Surrogate-model predictions

{"compound": "crystalline InGaZnO4, with Ga and Zn ordered in rows", "system": "nearest-neighbour pair of the O vacancy and Ge occupying one In site", "method": "surrogate HSE06", "remark": "shallow levels aren't counted", "ε(+3/+1) referenced to the valence band edge [eV]": 2.32}
{"compound": "orthorhombic Si2N2O", "system": "S on the O site paired with an O atom at an interstitial site", "method": "ML-estimated HSE06", "remark": "shallow levels aren't counted", "ε(+1/0) above the valence band maximum [eV]": 1.63}
{"compound": "2H-AlN", "system": "K_Al substitution paired with a scandium atom occupying an aluminum site", "method": "ML-estimated HSE06", "remark": "shallow levels aren't counted", "transition level above valence band (-1/-2) [eV]": 1.98}
{"compound": "h-BN", "space_group": "P63/mmc", "system": "La occupying one B site as a nearest neighbour of a single Ga atom replacing B", "method": "surrogate HSE06", "remark": "shallow levels aren't counted", "thermodynamic +1/0 level above the valence band [eV]": 1.58}
{"compound": "beta-Ga2O3", "system": "complex of Lu at a Ga site and Ti at a Ga site", "method": "ML-predicted HSE06", "remark": "shallow levels aren't counted", "transition level above valence band (+1/0) [eV]": 3.59}
{"compound": "α-Al2O3", "system": "single La atom replacing Al in the first coordination shell of the Be-on-Al substitution", "method": "ML-HSE06", "remark": "shallow levels aren't counted", "thermodynamic charge transition level (+1/0) from the valence band [eV]": 1.2}
{"compound": "diamond cubic Si", "space_group": "Fd-3m", "system": "Te on Si's site next to interstitial vanadium (V, which isn't a vacancy)", "method": "estimated HSE06", "remark": "shallow levels aren't counted", "double donor level (+1/+2) above Ev [eV]": 0.3}
{"compound": "fluorite CaF2", "system": "Mg atom occupying a Ca site next to N replacing a F atom", "method": "ML-estimated HSE06", "remark": "shallow levels aren't counted", "transition level above valence band (+1/0) [eV]": 3.23}
{"compound": "bixbyite Y2O3", "system": "In occupying one Y site adjacent to the P-on-Y substitution", "method": "ML-predicted HSE06", "remark": "shallow levels aren't counted", "(-3/-4) level measured from the valence band maximum [eV]": 5.49}
{"compound": "alpha-quartz SiO2", "space_group": "P3221", "system": "first-neighbour pair formed by Sc on the Si sublattice and a single H interstitial", "method": "ML-HSE06", "remark": "shallow levels aren't counted", "+1/0 level relative to the VBM [eV]": 0.52}
{"compound": "4H-SiC", "system": "O atom at an interstitial site beside a Be interstitial", "method": "ML-HSE06", "remark": "shallow levels aren't counted", "transition level above valence band (0/-2) [eV]": 3.11}
{"compound": "bixbyite In2O3", "system": "Fe interstitial paired with Li at an interstitial site at nearest-neighbour distance", "method": "surrogate HSE06", "remark": "shallow levels aren't counted", "transition level above valence band (+4/+3) [eV]": 0.44}